La₂CuSi (P2₁/m, monoclinic) by ML-r2SCAN meta-GGA -> T_vis of a 10 nm film 27.0 %
La₆GeSe₂O₃ (C2/m, monoclinic) by ML-r2SCAN+rVV10 -> T_vis of a 10 nm film 58.5 %
Pd₃OZn₄ (P-3m1, trigonal) by ML-r2SCAN meta-GGA -> T_vis of a 10 nm film 41.3 %
Lu2RhAl4Si2 (I4/mmm) by ML-r2SCAN meta-GGA -> T_vis of a 10 nm film 26.4 %